amorphous W73Zr17Bi10 oxide; ML-r2SCAN meta-GGA (remark: a learned potential made the glass); dielectric constant κ (static): 12.4
amorphous Sb31Bi12S57; ML-r2SCAN meta-GGA (remark: a learned potential made the glass); dielectric constant κ (static): 22.6
BaLaON glass (35.9 at.% Ba, 16.1 at.% La, 24 at.% O and 24 at.% N); ML-r2SCAN meta-GGA (remark: a learned potential made the glass); dielectric constant κ (static): 21.5
LaScON glass (40.5 at.% La, 1.7 at.% Sc, 46.8 at.% O and 11 at.% N); ML-r2SCAN meta-GGA (remark: a learned potential made the glass); dielectric constant κ (static): 27.3